Surrogate-model predictions

At the ML-HSE level, the Na_Hf–In_Hf complex in m-hafnium oxide shows a pair binding energy (> 0 is attractive) for neutral pair from neutral constituents of 0.86 eV.
At the ML-predicted HSE level, Va_C-mediated Cu_C diffusion in silicon carbide [P63mc, no. 186] (4H, +1 charge state) shows a migration barrier of 4.19 eV.
According to surrogate r²SCAN, chromium interstitial migration in alumina [C2/m, no. 12] (θ-phase, +2 charge state) has a migration barrier of 0.72 eV.
At the ML-predicted HSE level, the S_O–C_In complex in bixbyite indium oxide shows a pair binding energy (> 0 is attractive) for neutral pair from neutral constituents of 1.6 eV.
At the ML-predicted HSE level, the Na_i–Cl_i complex in gallium nitride shows a pair binding energy (> 0 is attractive) for Cl_i^{-1} + Na_i^{+1} → (Cl_i-Na_i)^{0} of 0.82 eV.
According to surrogate HSE, Ag on Zr's site next to Sc on Zr's site in monoclinic ZrO2 [P21/c] has a pair binding energy (> 0 is attractive) for neutral pair from neutral constituents of 0.81 eV.
At the ML-HSE level, the Sr_Hf–Li_Zr complex in HZO [Pc, no. 7] (chemically ordered alloy) shows a pair binding energy (> 0 is attractive) for neutral pair from neutral constituents of 1.65 eV.
According to surrogate HSE, the Mo_Ga–Lu_Ga complex in beta-gallium oxide (remark: shallow levels aren't counted) has a (+2/+1) level's depth below the conduction band minimum of 2.15 eV.
At the estimated HSE level, a defect pair of boron at the zinc position and nitrogen at the oxygen position in InGaZnO₄ [P2/m, no. 10] (an ordered alloy) shows a pair binding energy (> 0 is attractive) for B_Zn^{+1} + N_O^{+4} → (B_Zn-N_O)^{+5} of -0.44 eV.
At the surrogate HSE level, Al on Si's site next to O on N's site in beta-Si3N4 [P63/m] shows a pair binding energy (> 0 is attractive) for Al_Si^{-1} + O_N^{+1} → (Al_Si-O_N)^{0} of 1.3 eV.
According to surrogate r²SCAN, carbon interstitial migration in aluminum nitride (+4 charge state) has a migration barrier of 2 eV.
At the ML-HSE level, the C_O–B_Mg complex in magnesium oxide shows a pair binding energy (> 0 is attractive) for neutral pair from neutral constituents of 4.82 eV.
At the estimated HSE level, the S_O–Fe_Si complex in quartz (silica) [P3221, no. 154] (remark: shallow levels aren't counted) shows a (+3/+2) level relative to the valence band maximum of 0.02 eV.